These calculated values have been blurred a little, so none is exact

formula & symmetry & case & method & result \\
\hline
monoclinic HfO$_{2}$ & P2$_{1}$/c, #14 & hydrogen in an interstitial position complexed with hydrogen in an interstitial position & approximate HSE06 & binding energy (positive if they attract) (H_i(-1) + H_i(+1) → H_i–H_i(0)) 1.55 eV \\
wurtzite GaN & P63mc & B on Ga's site next to S on N's site & approximate HSE06 & binding energy (positive if they attract) (between neutral defects) 0.99 eV \\